These notes report only estimates from a machine-learned model of what the named methods would give, not calculations or measurements. Some random noise has been added.

Modelling the first-neighbour pair formed by one Zr atom in an interstitial position and Sn at a site normally held by Ge in Ge (Fd-3m) with ML-HSE06, one finds that the pair binding energy (neutral charge states, negative if unbound) is 0.6 eV.
Density functional theory with ML-HSE06 puts the association energy (energy released on pairing, with all species neutral) for the first-neighbour pair formed by Bi occupying one Si site and Be at a site normally held by Si in Si (Fd-3m) at 1.9 eV.
Going by ML-HSE06, the trap binding energy (last interstitial only, all species neutral, positive if trapped) for interstitial Ta attached to a cluster of one Zn substituted next to a vacancy in germanium should be 2.87 eV.
The ML-HSE06 data give the neutral-state binding energy for the first-neighbour pair formed by substitutional Li and the Cd_Si substitutional defect in silicon as 1.4 eV.
System: silicon containing Li at an interstitial site attached to the Be4V complex (remark: all defects neutral); functional: ML-HSE06; interstitial trapping energy: about 1.6 eV.
ML-HSE06 puts the association energy (energy released on pairing, with all species neutral) for the Ni interstitial next to the Sn-on-Ge substitution in SiGe (F-43m) at 0.0 eV.
This section concerns the nearest-neighbour pair of the Pt-on-Ge substitution and B on the Ge sublattice in SiGe, ordered as zinc blende (the real alloy is random), whose defect binding energy (pair and separate parts all uncharged, positive means bound) in ML-HSE06 is -0.09 eV.
